compound & space group & method & remark & result \\
\hline
amorphous Al81Ge19 oxide & - & ML-r2SCAN & a learned potential made the glass & formation energy -2.89 eV/atom \\
PtAs$_2$ & P3$_2$21 & ML-r2SCAN & - & bulk resistivity at room temperature 33.3 uOhm cm \\
Ta$_2$N (10-10) [P-31m] on LaTaO$_4$ (100) [P2$_1$/c] & - & ML-r2SCAN+rVV10 with HSE06 band edges & this method failed a lab check & electron barrier height 0.43 eV \\
Tb2Be2GeO7 & P-421m & ML-r2SCAN & - & low-frequency dielectric constant 11.5 \\
P63/mcm Hf5Ge3(10-10) on Pbca HfO2(010) & - & ML-r2SCAN+rVV10 with HSE06 band edges & this method failed a lab check & electron barrier height 1.18 eV \\
LaAu$_3$ & Fm-3m & ML-r2SCAN & - & plasma frequency ω$_p$ 5.41 eV \\
Ru$_2$HfSi & Fm-3m & ML-GW (G0W0 from r2SCAN) & - & estimated E$_{gap}$ 0.48 eV \\
Hf$_{20}$Mn$_{16}$ZnAg$_3$ & P4/mmm & ML-r2SCAN & - & estimated E$_{gap}$ 0.00 eV \\